CaGa$_{4}$ (I4/mmm), single Ga ↔ Ca site swap, charge: 0
functional: ML-r²SCAN
formation energy of a pair of neighbouring anti-site defects: 2.82 eV

Mn$_{3}$S$_{2}$Se (P3m1)
functional: ML-r²SCAN
shear modulus G: 15.8 GPa